Estimates, from a fitted model

Columns: ML-estimated elastic constant C33 [GPa]; ML-estimated coefficient of linear thermal expansion [10⁻⁶ K⁻¹]; ML-estimated modulus of rigidity [GPa]; ML-estimated formation enthalpy [eV per atom]
Be$_2$CO$_4$ (#148) | 196 11 52 -2.44
InAsS$_4$ | 38.6 13 12 -0.35
silver dysprosium telluride (AgDyTe$_2$) | 67 14 22 -1.02
intermetallic Er$_3$Hg$_2$Pd$_9$ | 188 14 50 -0.77
CaIF | 20.7 25 15 -3.03
bismuth phosphide (Bi$_{0.08}$P$_{0.92}$) | 53 9 27 -0.04
potassium terbium selenide (KTbSe$_2$) | 70 16 24 -2.00
Pt0.92Fe0.08 | 321 10 76 -0.05
K$_3$AsS$_3$ | 37.6 32 9 -1.12